Al₃Sn₂Rh₁₅ (010) [P2/c] was studied in ML-RPBE, where its adsorption energy of O by RPBE equals 0.34 eV.
The (210) surface of VFe3As4 [Pm] was studied in an ML model of the study of adsorption in HSE06 (starting from r2SCAN+rVV10's structures), where its adsorption energy of COOH by HSE06 equals -1.09 eV.
BaRuGe (203) [P4mm] was studied in ML-r²SCAN, where its adsorption energy of OH by r2SCAN equals -1.75 eV.
Within ML-RPBE, the (001) surface of ZrPd5As [P4/mmm] is found to have an adsorption energy of CO by RPBE of -0.87 eV.
Within ML-RPBE, Ta₂V₃Mn (101̄1) [P6₃/mmc] is found to have an adsorption energy of O by RPBE of -2.69 eV.
Within ML-RPBE, the (211) surface of Ce3In4V [I4/mcm] is found to have an adsorption energy of N by RPBE of -1.96 eV.
Within ML-RPBE, La₃Co₂B₃Rh₂ (010) [Cmmm] is found to have an adsorption energy of H by RPBE of -0.60 eV.
The (100) surface of Cr2O5 [C2/c] was studied in ML-RPBE, where its adsorption energy of Cl by RPBE equals 0.90 eV.
Within ML-RPBE, AlIn₂₈Se₂₁S₂ (010) [C2/m] is found to have an adsorption energy of N by RPBE of 1.24 eV.
Within an ML model of the study of adsorption in HSE06 (starting from r2SCAN's structures), the (20-21) surface of TiTa4S8 [P63/mmc] is found to have an adsorption energy of H by HSE06 of -0.72 eV.
Within ML-RPBE, Ba₄Tb₅Y₅CN₁₁ (010) [Cmmm] is found to have an adsorption energy of N by RPBE of -0.20 eV.
Within ML-r²SCAN, HfTi₅N₆ (131) [C2/m] is found to have an adsorption energy of OH by r2SCAN of -1.73 eV.
Within ML-RPBE, Sc₉Ti₉H₂C₁₆ (210) [F4̄3m] is found to have an adsorption energy of O by RPBE of -2.30 eV.
Within ML-r²SCAN, Rh₃Ga₂ (211) [P4/mbm] is found to have an adsorption energy of H by r2SCAN of -0.76 eV.
Y₃ScSi₃ (101̄2) [P6₃/mcm] was studied in ML-r²SCAN, where its adsorption energy of F by r2SCAN equals -3.32 eV.
The (010) surface of TmInO3 [Pnma] was studied in an ML model of the study of adsorption in HSE06+D4 (starting from r2SCAN's structures), where its adsorption energy of OH by HSE06+D4 equals 0.79 eV.